Estimated by a model fitted to DFT

When a F-on-As substitution complexed with a La-on-B substitution in zinc blende BAs is calculated with surrogate DFT-HSE06 (remark: shallow levels aren't counted), the double donor level (2+/+) below E_c is 1.56 eV.
We ran surrogate DFT-HSE06 on a substitutional Bi dopant complexed with interstitial Na in Si-I (remark: shallow levels aren't counted) and found that its double donor level (2+/+) below E_c is 0.36 eV.
We ran ML-estimated DFT-HSE06 on interstitial Cr complexed with interstitial Ga in wurtzite GaN (remark: shallow levels aren't counted) and found that its transition level (5+/4+) below E_c is 2.58 eV.
We ran ML-predicted DFT-HSE06 on an Al-on-La substitution complexed with a Mg-on-La substitution in hexagonal La2O3 (remark: shallow levels aren't counted) and found that its transition level (+/-) below E_c is 4.42 eV.
When an Y-on-Hf substitution complexed with a Zr-on-Hf substitution in HfSiO4 (I4_1/amd, no. 141) is calculated with ML-predicted DFT-HSE06 (remark: shallow levels aren't counted), the double acceptor level (-/2-) below E_c is 0.8 eV.
When a Ta-on-Sc substitution complexed with a Zn-on-Sc substitution in cubic Sc2O3 (Ia-3, no. 206) is calculated with surrogate DFT-HSE06 (remark: shallow levels aren't counted), the triple donor level (3+/2+) below E_c is 5.41 eV.
When a Ga-on-Al substitution complexed with interstitial Li in sapphire (Al2O3) is calculated with ML-DFT-HSE06 (remark: shallow levels aren't counted), the transition level (+/-) below E_c is 1.47 eV.
We ran ML-DFT-HSE06 on a Be-on-In substitution complexed with interstitial Li in bixbyite In2O3 (Ia-3, no. 206) (remark: shallow levels aren't counted) and found that its donor level (+/0) below E_c is 1.87 eV.